Q: What does ML-hybrid DFT (HSE06) give for amorphous Y₀.₅₁Al₀.₂₆La₀.₁₇Si₀.₀₆O₁.₅₃ (remark: a learned potential made the glass)?
A: The estimated gap with tail states is 5.2 eV.

Q: What does ML-DFT (r2SCAN) give for amorphous silicon magnesium oxynitride (Si₀.₈₆Mg₀.₁₄O₁.₃₀₇N₀.₃₆₉) (remark: a learned potential made the glass)?
A: The estimated gap with tail states is 3.8 eV.

Task: estimate the ML-r2SCAN+rVV10 with HSE06 band edges result for an In(101) coating on Li-terminated LiAlO₂(101) (γ-LiAlO2 type).
Answer: electron barrier 2.4 eV

Task: estimate the ML-r2SCAN+rVV10 with HSE06 band edges result for Pnma LaScO3(001) on Immm CsS(011).
Answer: valence offset (film less substrate) -1.1 eV

Q: What does ML-DFT (r2SCAN) give for La₂In₅IrPd₁₄Pt₂ in P-3m1?
A: The bulk modulus is 142 GPa.

Q: What does ML-r2SCAN+rVV10 give for Bi₂GeS₄(201) surface in Pnma?
A: The surface energy is 0.4 J/m2.

Q: What does ML-hybrid DFT (HSE06) give for N on O's site in Ca2BiVO6 in Cmc21 (remark: further charges may be stable)?
A: The transition level above valence band (+1/0) is 0.6 eV.

Task: estimate the ML-r2SCAN+rVV10 result for LiTl₂PaTe₄ in P2/m.
Answer: mean electron effective mass 5 m_e

Task: estimate the ML-hybrid DFT (HSE06) result for CaMgSi in Pnma.
Answer: estimated band gap 0.3 eV

Q: What does ML-hybrid DFT (HSE06) give for Se-site N (NSe) in Mg₂SeS in Cm (remark: further charges may be stable)?
A: The transition level above valence band (0/-1) is 0.9 eV.

Task: estimate the ML-hybrid DFT (HSE06) result for Mg on Ga's site in Sr2GaAlSe5 in Cmc21 (remark: further charges may be stable).
Answer: transition level above valence band (0/-1) 0.3 eV

Q: What does ML-r2SCAN+U give for a neutral In vacancy (VIn) in Ti₃In₃O₁₁ in Pbam (In-rich limit)?
A: The formation energy is 7.1 eV.